Throughout this document, values are a machine-learned model's estimates of what the named functional would produce, not calculations or measurements. Some random noise has been added.

Surrogate HSE predicts the association energy (neutral pair from neutral constituents, energy released on pairing) for substitutional La on the Ge site complexed with interstitial Pt in zinc-blende Si₀.₅Ge₀.₅ (ordered alloy) to be 2.43 eV.
When an interstitial Fe atom complexed with an interstitial Pt atom (Feᵢ–Ptᵢ) in alpha-Al₂O₃ is treated with surrogate HSE, the pair binding energy (positive means attraction) for neutral pair from neutral constituents is about 1.2 eV.
For PtSi (011) (MnP type) covered first with H impurities at 3.4e14 cm⁻² and then with TiN (001) (remark: not checked against measurements), the relaxed separation work (lower of the values for leaving the impurity on the film or on the substrate) at the surrogate r²SCAN level of theory is 0.8 J/m2.
For the Cl–F complex (Cl_i–F_i) in 2H-tungsten disulfide, surrogate HSE gives the binding energy E_b for neutral defects (> 0 is attractive) as 0.5 eV.
Modelling a v_{Hf}-Ti_{Hf} pair in hafnon (hafnium silicate) with surrogate HSE, one finds that the complex binding energy for neutral pair from neutral constituents (positive means attraction) is 0.5 eV.
The surrogate HSE value of the binding energy of the complex for neutral pair from neutral constituents (positive = bound) for the C-O pair (C_O–O_i) in ZrSiO4 (zirconium silicate) (I4_1/amd, No. 141) is 3.74 eV.
With the surrogate HSE functional, the binding energy of the complex (neutral defects, energy released on pairing) for B on Ge's site next to Pt on Ge's site in zinc-blende SiGe (F-43m, an ordered alloy) works out to 0.2 eV.
Applied to Pt at an interstitial site at the interface between Pt and Si (111) (remark: an idealized interface), surrogate r²SCAN gives the interface segregation energy (referenced to the dopant inside the semiconductor, negative if the best interface site attracts it) as -2.1 eV.
Applied to the Sn (100)/V-ended V<sub>2</sub>AlC (0001) (211 MAX type) interface after the addition of Mn at 6.1 atoms per nm² (remark: not checked against measurements), surrogate r²SCAN gives the relaxed work of separation (impurity left on the energetically preferred surface) as about 3.13 J/m2.
Property: relaxed separation work (lower of the values for leaving the impurity on the film or on the substrate); system: the Ta (110)-on-Pd<sub>2</sub>Si (10-11) (Fe2P type) interface carrying 1 ML of Ti (remark: this method has passed no lab check, and failed one on pairs that react); surrogate r2SCAN+rVV10 value: 3.8 J/m2.
